Estimated by a model fitted to DFT

rock-salt TaC, Re on Ta moving with a neighbouring V_Ta
functional: ML-r2SCAN
migration barrier: 4.85 eV

LaAlO3, +5 state of Sb(i), rhombohedral
functional: surrogate r2SCAN
energy barrier for diffusion (excluding formation): 2.86 eV

La2O3 [P-3m1], interstitial zirconium diffusion, hexagonal, charge +4
functional: surrogate HSE06
activation energy for migration: 1.75 eV

rock-salt TiN, He interstitial
functional: ML-r2SCAN
activation energy for migration: 0.66 eV

GeO2 [P3121], -1 state of Sb atom at an interstitial site, α-quartz
functional: estimated HSE06
long-range migration barrier: 1.11 eV

ZnTe [F-43m], Zr_Zn–V_Zn complex, q = 0, zinc-blende
functional: ML-estimated r2SCAN
long-range migration barrier: 1.46 eV

SnO2, vacancy-assisted S on O sites (with V_O) in the 0 charge state, rutile
functional: surrogate r2SCAN
rate-limiting migration barrier: 3.04 eV

Sc2O3 [Ia-3], tantalum migration by the interstitial mechanism, bixbyite, charge +2
functional: surrogate HSE06
long-range migration barrier: 2.38 eV

HfO2 [P21/c], Cr migration by the interstitial mechanism, monoclinic, charge +2
functional: ML-r2SCAN
migration barrier: 3.02 eV

BAs, Ag on interstitial sites in the 0 charge state, zinc-blende
functional: estimated r2SCAN
migration barrier: 1.07 eV

WS2 [P63/mmc], Be_i carrying total charge +2, bulk 2H
functional: estimated r2SCAN
kinetic barrier to long-range diffusion: 0.66 eV

SiC [F-43m], Re on the C site paired with a C vacancy in charge state -1, 3C
functional: ML-estimated r2SCAN
hopping barrier for long-range diffusion: 4.67 eV

rutile TiO2, substitutional I on the O sublattice diffusing with a O vacancy carrying total charge +1
functional: estimated HSE06
activation energy for migration: 2.88 eV

NiSi [Pnma], Co migration by the vacancy mechanism, orthorhombic, on Si's site, paired with a vacancy of Si
functional: ML-estimated r2SCAN
hopping barrier for long-range diffusion: 1.77 eV

Ge, +2 state of Si(i), diamond-cubic
functional: surrogate r2SCAN
activation energy for migration: 1.1 eV

ZrO2, diffusing Si interstitials in the 0 charge state, tetragonal
functional: estimated r2SCAN
activation energy for migration: 1.32 eV